Calculated results with some random noise added

[approximate HSE] monoclinic hafnium(IV) oxide (P21/c), Zr–Li complex (Zr_Hf–Li_i): Eb (Zr_Hf^× + Li_i^• -> (Zr_Hf–Li_i)^•, energy cost of separating the pair) = 0.13 eV
[approximate HSE] quartz (silicon(IV) oxide) (P3221), C–Sn complex (C_Si–Sn_Si) (remark: the host may rearrange around C_Si–Sn_Si(-1)): trap level Et − Ev (-/0) = 6 eV
[approximate HSE] tetragonal tin(II) oxide, F–vacancy complex (F_O–v_O): trap level Et − Ev (+/3+) = 0.16 eV
[approximate HSE] molybdenite (moly disulfide) (P63/mmc), Ti-on-Mo substitution: trap depth Ec − Et (-/0) = 1.07 eV
[approximate HSE] monoclinic ZrO2 (P21/c), Ca on Zr's site next to Ge on Zr's site (remark: the host may rearrange around Ca_Zr–Ge_Zr(0); the host may rearrange around Ca_Zr(0)): Eb (Fermi level at the host's own trapped hole's level, energy cost of separating the pair) = 0.32 eV
[approximate r²SCAN] hexagonal lanthanum sesquioxide, interstitial Ga (Ga_i) diffusion, charge state +3 (remark: The lowest form's or the saddle's largest moves, in the smaller cell and then in HSE06, add up to over 0.8 Å, so HSE06's value is less sure): 2D migration barrier in the (0 0 1) plane = 1.01 eV
[approximate r²SCAN] fluorite-type cobalt disilicide, Al–vacancy pair moving on the Co sublattice: energy barrier for three-dimensional migration = 3.06 eV
[approximate HSE] theta-aluminum(III) oxide, Ga–N complex (Ga_Al–N_O): trap level Et − Ev (+/3+) = 0.14 eV
[approximate HSE] cadmium(II) telluride (CdTe), As–As complex (As_Te–As_Te): Eb (Fermi energy at mid-gap, energy cost of separating the pair) = -0.55 eV
[approximate HSE] elemental silicon (Si), C–Cr complex (C_Si–Cr_i): Eb (C_Si^× + Cr_i^× -> (C_Si–Cr_i)^×, energy cost of separating the pair) = 0.41 eV
[approximate HSE] rutile titanium(IV) oxide, Ga-on-Ti substitution (remark: sensitive to the host's soft mode): trap depth Ec − Et (0/+) = 3.1 eV
[approximate HSE] sinoite (disilicon dinitride oxide), B–H complex (B_Si–H_i): trap depth Ec − Et (0/+) = 6.61 eV
[approximate HSE] rhombohedral lanthanum aluminium oxide, Sr–vacancy complex (Sr_La–v_Al): Eb (Fermi energy at mid-gap, energy cost of separating the pair) = -0.27 eV
[approximate HSE] gallium mononitride (GaN), Fe–Zn complex (Fe_Ga–Zn_Ga): Eb (Fe_Ga^× + Zn_Ga^× -> (Fe_Ga–Zn_Ga)^×, energy cost of separating the pair) = -0.04 eV
[approximate HSE] 4H-carborundum, Be–Be complex (Be_Si–Be_Si) (remark: Be_Si–Be_Si can rearrange into a lower defect): trap level Et − Ev (3-/2-) = 2.08 eV
[approximate HSE] bixbyite diindium trioxide (Ia-3), F–vacancy complex (F_O–v_In) (remark: the host may rearrange around F_O–v_In(+1)): trap depth Ec − Et (2-/+) = 0.82 eV
[approximate HSE] α-calcium difluoride, La–Na complex (La_Ca–Na_Ca): trap level Et − Ev (0/+) = 0.18 eV
[approximate HSE] zirconium(IV) silicate (ZrSiO4) (I41/amd), vacancy–H complex (v_O–H_i): Eb (v_O^× + H_i′ -> (v_O–H_i)′, energy cost of separating the pair) = 0.88 eV
[approximate HSE] beta-gallium sesquioxide, F–Fe complex (F_O–Fe_Ga): Eb (neutral defects, energy cost of separating the pair) = 0.8 eV
[approximate HSE] GaP (F-43m), Si migration by the vacancy mechanism, zinc-blende, on Ga's site, paired with a vacancy of Ga, charge -2: energy barrier for three-dimensional migration = 2.61 eV
[approximate HSE] zinc-blende GaAs (F-43m), N on As's site next to interstitial H: Eb (neutral defects, energy cost of separating the pair) = 2.26 eV
[approximate HSE] Y3Al5O12 (Ia-3d), Ga migration by the interstitial mechanism, garnet, charge +1: energy barrier for three-dimensional migration = 0.56 eV
[approximate HSE] aluminium nitride (AlN), In–vacancy pair moving on the Al sublattice, charge state -3: 2D migration barrier in the (0 0 1) plane = 2.19 eV
[approximate HSE] zinc monoxide (ZnO), Ga–H complex (Ga_Zn–H_i) (remark: at or just beyond a band edge in HSE06): trap depth Ec − Et (0/2+) = -0.3 eV